Approximate values from a learned model for materials that may not exist.

RaRhSi(110) surface (P213, cubic)
functional: ML-r2SCAN
surface energy: 0.72 J/m2

La2Y3Ni2(20-1) surface (C2/m, monoclinic)
functional: ML-r2SCAN
surface energy: 0.89 J/m2

NpV2PoO8 (Cm), (001) surface
functional: ML-r²SCAN+rVV10
surface energy: 0.61 J/m2

Hg2GeSe4(100) surface (I-4, tetragonal)
functional: ML-r²SCAN+rVV10
surface energy: 0.45 J/m2

V3MoO6(11-20) surface (R32, rhombohedral)
functional: ML-r2SCAN
surface energy: 1.54 J/m2

CoFeSe3(010) surface (Pmn21, orthorhombic)
functional: ML-r2SCAN
surface energy: 0.34 J/m2

Ti5MnC6(010) surface (C2/m, monoclinic)
functional: ML-r2SCAN
surface energy: 2.97 J/m2

ZnSi2O2N2 (Pbcn), (100) surface
functional: ML-r2SCAN
surface energy: 1.29 J/m2